# Values estimated by a neural network (not first-principles results)

ML-r2SCAN+rVV10 with HSE06 band edges gives InBr (010) deposited on InGaP2 (001) [zincblende (100)] a ΔE_v (film relative to the substrate) of 0.00 eV. ML-r2SCAN+rVV10 with HSE06 band edges gives cubic C (110) deposited on ZnGeN2 (010) a ΔE_v (film relative to the substrate) of 1.06 eV.